According to ML-r2SCAN with hybrid band edges, amorphous Hf0.8Si0.2O1.2 on GaN (remark: a learned potential made the glass; this method failed a lab check) has an electron barrier height of 1.9 eV.
At the ML-r2SCAN with hybrid band edges level, monolayer MoS$_2$ covered by AlS$_{1.29}$N$_{0.14}$ (remark: a learned potential made the glass; this method failed a lab check) shows an electron barrier height of 1.7 eV.
At the ML-r2SCAN with hybrid band edges level, amorphous P2O5 on Si (remark: a learned potential made the glass; this method failed a lab check) shows an electron barrier height of 3.9 eV.
At the ML-r2SCAN with hybrid band edges level, monolayer MoS$_2$ covered by Hf$_2$La$_2$O$_7$ (remark: a learned potential made the glass; this method failed a lab check) shows an electron barrier height of 3.4 eV.
According to ML-r2SCAN with hybrid band edges, GaN covered by Dy$_{0.9}$Al$_{0.1}$O$_{1.5}$ (remark: a learned potential made the glass; this method failed a lab check; 4f levels left out) has an electron barrier height of 1.4 eV.
According to ML-r2SCAN with hybrid band edges, GaN covered by Sn$_x$Ti$_{1-x}$O$_2$ (x = 0.7) (remark: a learned potential made the glass; this method failed a lab check) has an electron barrier height of -0.3 eV.
According to ML-r2SCAN with hybrid band edges, 4H-SiC covered by Zr$_x$Sn$_{1-x}$O$_2$ (x = 0.7) (remark: a learned potential made the glass; this method failed a lab check) has an electron barrier height of -0.3 eV.
According to ML-r2SCAN with hybrid band edges, GaN covered by Sn$_{0.8}$Al$_{0.2}$O$_{1.9}$ (remark: a learned potential made the glass; this method failed a lab check) has an electron barrier height of -0.8 eV.
According to ML-r2SCAN with hybrid band edges, InAs covered by Nb$_{0.9}$Ti$_{0.1}$O$_{2.45}$ (remark: a learned potential made the glass; this method failed a lab check) has an electron barrier height of 2.0 eV.
At the ML-r2SCAN with hybrid band edges, after melting in r2SCAN level, InGaAs$_2$ covered by Hf$_x$Zr$_{1-x}$O$_2$ (x = 0.6) (remark: this method failed a lab check) shows an electron barrier height of 2.6 eV.
According to ML-r2SCAN with hybrid band edges, monolayer WSe$_2$ covered by Mg$_{0.8}$Hf$_{0.2}$O$_{0.87}$N$_{0.22}$ (remark: a learned potential made the glass; this method failed a lab check) has an electron barrier height of 2.1 eV.
According to ML-r2SCAN with hybrid band edges, monolayer WSe$_2$ covered by Ta$_{0.9}$Tb$_{0.1}$O$_{2.4}$ (remark: a learned potential made the glass; this method failed a lab check; 4f levels left out) has an electron barrier height of 0.4 eV.
According to ML-r2SCAN with hybrid band edges, monolayer WS$_2$ covered by Nb$_{0.9}$Al$_{0.1}$O$_{2.4}$ (remark: a learned potential made the glass; this method failed a lab check) has an electron barrier height of 0.0 eV.
According to ML-r2SCAN with hybrid band edges, amorphous P0.6Hf0.4O2.3 on GaN (remark: a learned potential made the glass; this method failed a lab check) has an electron barrier height of 3.7 eV.
At the ML-r2SCAN with hybrid band edges level, amorphous Y0.7La0.3O0.91N0.39 on 4H-SiC (remark: a learned potential made the glass; this method failed a lab check) shows an electron barrier height of -0.4 eV.
At the ML-r2SCAN with hybrid band edges level, GaN covered by P$_{0.7}$Hf$_{0.3}$S$_{2.35}$ (remark: a learned potential made the glass; this method failed a lab check) shows an electron barrier height of 1.9 eV.
At the ML-r2SCAN with hybrid band edges level, 4H-SiC covered by Y$_{0.6}$Er$_{0.4}$O$_{1.5}$ (remark: a learned potential made the glass; this method failed a lab check; 4f levels left out) shows an electron barrier height of -0.1 eV.
According to ML-r2SCAN with hybrid band edges, InGaAs$_2$ covered by B$_{0.6}$Ti$_{0.4}$O$_{1.7}$ (remark: a learned potential made the glass; this method failed a lab check) has an electron barrier height of 2.2 eV.
At the ML-r2SCAN with hybrid band edges level, 4H-SiC covered by Sn$_{0.8}$P$_{0.2}$O$_{1.38}$N$_{0.35}$ (remark: a learned potential made the glass; this method failed a lab check) shows an electron barrier height of -0.6 eV.
According to ML-r2SCAN with hybrid band edges, monolayer MoS$_2$ covered by Zn$_{0.9}$Al$_{0.1}$O$_{1.05}$ (remark: a learned potential made the glass; this method failed a lab check) has an electron barrier height of 0.7 eV.
According to ML-r2SCAN with hybrid band edges, 4H-SiC covered by Zr$_{0.8}$B$_{0.2}$O$_{1.63}$N$_{0.18}$ (remark: a learned potential made the glass; this method failed a lab check) has an electron barrier height of 0.3 eV.
According to ML-r2SCAN with hybrid band edges, GaN covered by P$_{0.8}$Lu$_{0.2}$O$_{2.3}$ (remark: a learned potential made the glass; this method failed a lab check) has an electron barrier height of 4.6 eV.
According to ML-r2SCAN with hybrid band edges, 4H-SiC covered by In$_{0.8}$Mg$_{0.2}$O$_{1.02}$N$_{0.25}$ (remark: a learned potential made the glass; this method failed a lab check) has an electron barrier height of -1.8 eV.
According to ML-r2SCAN with hybrid band edges, 4H-SiC covered by Si$_{0.9}$Ga$_{0.1}$O$_{1.95}$ (remark: a learned potential made the glass; this method failed a lab check) has an electron barrier height of 2.4 eV.
According to ML-r2SCAN with hybrid band edges, 4H-SiC covered by Al$_{0.8}$Bi$_{0.2}$O$_{1.5}$ (remark: a learned potential made the glass; this method failed a lab check) has an electron barrier height of 0.3 eV.
According to ML-r2SCAN with hybrid band edges, 4H-SiC covered by Si$_{0.7}$La$_{0.3}$O$_{1.85}$ (remark: a learned potential made the glass; this method failed a lab check) has an electron barrier height of 2.3 eV.
At the ML-r2SCAN with hybrid band edges level, monolayer MoS$_2$ covered by Si$_{0.6}$Al$_{0.4}$O$_{1.31}$N$_{0.33}$ (remark: a learned potential made the glass; this method failed a lab check) shows an electron barrier height of 2.5 eV.
At the ML-r2SCAN with hybrid band edges level, GaN covered by Ti$_{0.9}$Ca$_{0.1}$O$_{1.9}$ (remark: a learned potential made the glass; this method failed a lab check) shows an electron barrier height of 0.7 eV.
At the ML-r2SCAN with hybrid band edges level, 4H-SiC covered by Al$_{0.6}$Sc$_{0.4}$O$_{1.29}$P$_{0.14}$ (remark: a learned potential made the glass; this method failed a lab check) shows an electron barrier height of 1.2 eV.
At the ML-r2SCAN with hybrid band edges level, SiGe$_3$ covered by Ba$_{0.6}$Si$_{0.4}$O$_{1.02}$N$_{0.25}$ (remark: a learned potential made the glass; this method failed a lab check) shows an electron barrier height of 2.0 eV.
According to ML-r2SCAN with hybrid band edges, Si covered by Si$_{0.9}$Al$_{0.1}$O$_{1.95}$ (remark: a learned potential made the glass; this method failed a lab check) has an electron barrier height of 3.0 eV.
At the ML-r2SCAN with hybrid band edges level, monolayer WSe$_2$ covered by Al$_{0.5}$P$_{0.5}$O$_{1.22}$N$_{0.52}$ (remark: a learned potential made the glass; this method failed a lab check) shows an electron barrier height of 1.8 eV.